According to ML-r2SCAN+rVV10, amorphous Si₀.₆₈Ca₀.₃₂O₀.₉₈N₀.₄₆ (remark: a learned potential made the glass) has a density of 2.80 g/cm3. According to ML-r2SCAN+rVV10, amorphous Sb2S83Se15 (remark: a learned potential made the glass) has a density of 2.43 g/cm3.